According to ML-r2SCAN meta-GGA, IrY/HfO2 (remark: a learned potential made the glass; this method failed a lab check) has a gate electrode EWF of 3.45 eV.
According to ML-r2SCAN meta-GGA, largely disordered Be3Ni/HfO2 (remark: a learned potential made the glass; this method failed a lab check) has a gate electrode EWF of 3.71 eV.
According to ML-r2SCAN meta-GGA, largely disordered LaNi/HfO2 (remark: a learned potential made the glass; this method failed a lab check) has a gate electrode EWF of 3.38 eV.
According to ML-r2SCAN meta-GGA, crystalline Tl3Zr/HfO2 (remark: a learned potential made the glass; this method failed a lab check) has a gate electrode EWF of 3.65 eV.
At the ML-r2SCAN meta-GGA level, crystalline Au3Mo on amorphous HfO2 (remark: a learned potential made the glass; this method failed a lab check) shows a gate electrode EWF of 4.70 eV.
At the ML-r2SCAN meta-GGA level, crystalline TcW on amorphous ZrO2 (remark: a learned potential made the glass; this method failed a lab check) shows a gate electrode EWF of 4.09 eV.
According to ML-r2SCAN meta-GGA, Ag3Si/Al2O3 (remark: a learned potential made the glass; this method failed a lab check) has a gate electrode EWF of 4.12 eV.
At the ML-r2SCAN meta-GGA level, Al3Pb/ZrO2 (remark: a learned potential made the glass; this method failed a lab check) shows a gate electrode EWF of 3.65 eV.